{"compound": "Sc3RhYGa3Ge", "space_group": "P-6", "method": "ML-r2SCAN meta-GGA", "interband imaginary permittivity ε″ at 1.5 eV": 24.7}
{"compound": "Pd3Al7Mg3Th3Sr", "space_group": "P21/m, No. 11", "method": "ML-r2SCAN meta-GGA", "interband imaginary permittivity ε″ at 1.5 eV": 33.0}
{"compound": "Hf2La28Sb7Se24", "space_group": "Pmm2, No. 25", "method": "ML-r2SCAN+rVV10", "interband imaginary permittivity ε″ at 1.5 eV": 5.04}
{"compound": "Pt2Ag2Be", "space_group": "P63/mmc", "method": "ML-r2SCAN meta-GGA", "interband imaginary permittivity ε″ at 1.5 eV": 16.6}
{"compound": "Ga2Ag2Ca", "space_group": "I4/mmm, No. 139", "method": "ML-r2SCAN meta-GGA", "interband imaginary permittivity ε″ at 1.5 eV": 16.3}
{"compound": "AuHf2P", "space_group": "Amm2, No. 38", "method": "ML-r2SCAN meta-GGA", "interband imaginary permittivity ε″ at 1.5 eV": 20.2}
{"compound": "IrRhBeSi2", "space_group": "I-4m2, No. 119", "method": "ML-r2SCAN meta-GGA", "interband imaginary permittivity ε″ at 1.5 eV": 17.0}
{"compound": "ZnSr2Ge2", "space_group": "P4/mbm, No. 127", "method": "ML-r2SCAN meta-GGA", "interband imaginary permittivity ε″ at 1.5 eV": 14.4}